ML-r²SCAN with HSE06 band edges predicts that As on S's site in Ga3AsS3 (space group Cm) (in the growth that favours it most) (remark: further charges may be stable) has a formation energy (EF = Eg/2) of 0.47 eV.

an ML model of the study of a defect (r²SCAN+rVV10, against HSE06's band edges) gives As on S's site in Ag2S3 (space group Fdd2) (remark: further charges may be stable) a formation energy of the defect with the Fermi level at mid-gap, under growth conditions that favour it of 0.26 eV.

ML-r²SCAN+rVV10 with HSE06 band edges gives antisite tellurium on the lead sublattice (Te(Pb)) in PbSr2TeSe2 (space group I4/mmm, No. 139) (in the growth that favours it most) (remark: further charges may be stable) a formation energy (EF = Eg/2) of 1.36 eV.

ML-r²SCAN+rVV10 with HSE06 band edges gives antimony on the tellurium site (Sb(Te)) in Bi2Te3 (space group R-3m, No. 166) (in the growth that favours it most) (remark: further charges may be stable) a formation energy (EF = Eg/2) of 0.36 eV.

ML-r²SCAN with HSE06 band edges gives a vacant cadmium site (Va(Cd)) in CdKAs (space group Pbca, No. 61) (in the growth that favours it most) (remark: further charges may be stable) a formation energy (EF = Eg/2) of 1.16 eV.

ML-r²SCAN with HSE06 band edges gives V on Ti's site in CaTiO3 (space group I4/m) (in the growth that favours it most) (remark: further charges may be stable) a formation energy (EF = Eg/2) of -0.43 eV.

ML-r²SCAN+rVV10 with HSE06 band edges predicts that lithium on the strontium site (Li(Sr)) in SrS (space group Fm-3m, No. 225) (in the growth that favours it most) (remark: further charges may be stable) has a formation energy (EF = Eg/2) of 0.51 eV.

ML-r²SCAN with HSE06 band edges gives thulium on the strontium site (Tm(Sr)) in CuBiSrS3 (space group Pnma, No. 62) (in the growth that favours it most) (remark: further charges may be stable) a formation energy (EF = Eg/2) of 0.89 eV.

ML-r²SCAN+rVV10 with HSE06 band edges predicts that nitrogen on the sulfur site (N(S)) in CuSbS3 (space group R-3, No. 148) (in the growth that favours it most) (remark: further charges may be stable) has a formation energy (EF = Eg/2) of 3.74 eV.

ML-r²SCAN with HSE06 band edges gives N on O's site in BaZrO3 (space group R-3c) (in the growth that favours it most) (remark: further charges may be stable) a formation energy (EF = Eg/2) of 1.47 eV.

an ML model of the study of a defect (r²SCAN, against HSE06's band edges) gives a hydrogen interstitial (H(i)) in ZnLuAsO (space group R-3m, No. 166) (remark: further charges may be stable) a formation energy of the defect with the Fermi level at mid-gap, under growth conditions that favour it of 0.53 eV.

ML-r²SCAN with HSE06 band edges predicts that Pb on Bi's site in HoPdBi (space group F-43m) (in the growth that favours it most) (remark: further charges may be stable) has a formation energy (EF = Eg/2) of -0.27 eV.

an ML model of the study of a defect (r²SCAN, against HSE06's band edges) predicts that interstitial H in Li2BaSnS4 (space group I-42m) (remark: further charges may be stable) has a formation energy of the defect with the Fermi level at mid-gap, under growth conditions that favour it of 1.47 eV.

ML-r²SCAN with HSE06 band edges gives a hydrogen interstitial (H(i)) in LaLiCs2At6 (space group Fm-3m, No. 225) (in the growth that favours it most) (remark: further charges may be stable) a formation energy (EF = Eg/2) of 1.95 eV.

an ML model of the study of a defect (r²SCAN+rVV10, against HSE06's band edges) gives palladium on the magnesium site (Pd(Mg)) in Mg3Se2S (space group Cc, No. 9) (remark: further charges may be stable) a formation energy of the defect with the Fermi level at mid-gap, under growth conditions that favour it of 1.70 eV.

ML-r²SCAN+rVV10 with HSE06 band edges gives lithium on the zinc site (Li(Zn)) in Zn2TeO3 (space group P21/c, No. 14) (in the growth that favours it most) (remark: further charges may be stable) a formation energy (EF = Eg/2) of 0.31 eV.

ML-r²SCAN with HSE06 band edges predicts that a vacant calcium site (Va(Ca)) in V3Ca7N9 (space group P21, No. 4) (in the growth that favours it most) (remark: further charges may be stable) has a formation energy (EF = Eg/2) of 1.23 eV.

an ML model of the study of a defect (r²SCAN+rVV10, against HSE06's band edges) predicts that arsenic on the selenium site (As(Se)) in Cd4Te3Se (space group Pmm2, No. 25) (remark: further charges may be stable) has a formation energy of the defect with the Fermi level at mid-gap, under growth conditions that favour it of 0.52 eV.

ML-r²SCAN+rVV10 with HSE06 band edges gives antisite sulfur on the selenium sublattice (S(Se)) in Ge2Se3S (space group P42/nmc, No. 137) (in the growth that favours it most) (remark: further charges may be stable) a formation energy (EF = Eg/2) of -0.03 eV.

ML-r²SCAN+rVV10 with HSE06 band edges gives interstitial tin (Sn(i)) in Sn2Ba5N6 (space group Pbam, No. 55) (in the growth that favours it most) (remark: further charges may be stable) a formation energy (EF = Eg/2) of 2.79 eV.

ML-r²SCAN+rVV10 with HSE06 band edges predicts that lithium on the strontium site (Li(Sr)) in Sr6SeS5 (space group C2/m, No. 12) (in the growth that favours it most) (remark: further charges may be stable) has a formation energy (EF = Eg/2) of 0.46 eV.

an ML model of the study of a defect (r²SCAN, against HSE06's band edges) predicts that nitrogen on the sulfur site (N(S)) in Zn3TeS2 (space group Fdd2, No. 43) (remark: further charges may be stable) has a formation energy of the defect with the Fermi level at mid-gap, under growth conditions that favour it of 1.35 eV.

ML-r²SCAN+rVV10 with HSE06 band edges gives a vacant tellurium site (Va(Te)) in Tl2ScYPo3Te (space group P-1, No. 2) (in the growth that favours it most) (remark: further charges may be stable) a formation energy (EF = Eg/2) of 2.09 eV.

an ML model of the study of a defect (r²SCAN, against HSE06's band edges) gives a selenium interstitial (Se(i)) in Ag3Ge5P6 (space group I-43m, No. 217) (remark: further charges may be stable) a formation energy of the defect with the Fermi level at mid-gap, under growth conditions that favour it of 1.66 eV.